Estimates for ideal, clean interfaces

| Compound | Theory | Remark | Work of separation [J/m²] |
|---|---|---|---|
| TaN-terminated Ta₂N(101̄1) with a RuAl(110) overlayer | estimated r²SCAN+rVV10 | this method has passed no lab check, and failed one on pairs that react | 3.35 |
| R32 Ni3S2(01-12) on P63mc ZnO(11-20) | estimated r²SCAN+rVV10 | this method failed a lab check: work of separation | 1.47 |
| film of β′-TaRu(110) on chalcopyrite MgGeAs₂(001) | estimated r²SCAN+rVV10 | this method failed a lab check: work of separation | 2.9 |
| film of hexagonal MgB₂(101̄1) on cubic ZrO₂(111) | estimated r²SCAN+rVV10 | this method failed a lab check: work of separation | 1.31 |
| R-3m NaErS2(10-14) on P-43m Cu3NbSe4(110) | estimated r²SCAN+rVV10 | - | 0.69 |
| HfSiO₄(101) with a Sr(111) overlayer | estimated r²SCAN+rVV10 | this method failed a lab check: a work of adhesion's change between two substrates | 1.41 |
| TiAl(101) on NiGe(011) (MnP structure) | estimated r²SCAN+rVV10 | this method has passed no lab check, and failed one on pairs that react | 2.61 |
| film of hexagonal NaO(0001) on trigonal HfS₂(0001) | estimated r²SCAN+rVV10 | - | 0.58 |
| film of cubic K₂Se(110) on cubic GaAs(100) | estimated r²SCAN+rVV10 | - | 0.64 |
| Pd(111) on CoSi2(111) (fluorite structure) | estimated r²SCAN+rVV10 | this method has passed no lab check, and failed one on pairs that react | 4.28 |
| Fm-3m PbS(111) on P63mc ZnS(0001)A | estimated r²SCAN+rVV10 | - | 0.38 |
| film of tetragonal FeNi(001) on trirutile MgSb₂O₆(001) | estimated r²SCAN+rVV10 | this method failed a lab check: work of separation | 3.95 |
| film of fcc Pt(100) on CsCl-type PrCd(100) | estimated r²SCAN+rVV10 | - | 4.85 |
| RuSi(110) with a Ca(111) overlayer | estimated r²SCAN+rVV10 | this method has passed no lab check, and failed one on pairs that react | 2.21 |
| film of rhombohedral GaF₃(011̄2) on tetragonal SmSF(001) | estimated r²SCAN+rVV10 | - | 0.64 |
| film of cubic ZrN(100) on cubic Si(111) | estimated r²SCAN+rVV10 | this method failed a lab check: work of separation | 2.25 |
| Sn-terminated Ti₂SnC(0001) with a Cu(111) overlayer | estimated r²SCAN+rVV10 | this method has passed no lab check, and failed one on pairs that react | 2.4 |
| film of B2 TiRe(111) on hexagonal Tb(101̄1) | estimated r²SCAN+rVV10 | - | 3.83 |
| film of tetragonal NbPd₃(001) on tetragonal V₈N(100) | estimated r²SCAN+rVV10 | - | 5.14 |
| film of hexagonal Mg(101̄1) on fcc Co(111) | estimated r²SCAN+rVV10 | - | 2.66 |
| P63/mcm Zr5Si3(10-10) on Pm-3m MgAg(100) | estimated r²SCAN+rVV10 | - | 2.81 |
| film of hexagonal Zr(0001) on trigonal SrMg₂Sb₂(0001) | estimated r²SCAN+rVV10 | this method failed a lab check: work of separation | 1.66 |
| film of CsCl-type TlCl(110) on rhombohedral GeSb₂Te₄(0001) | estimated r²SCAN+rVV10 | - | 0.31 |
| P6222 TaGe2(10-10) on Fm-3m LaSb(100) | estimated r²SCAN+rVV10 | - | 1.62 |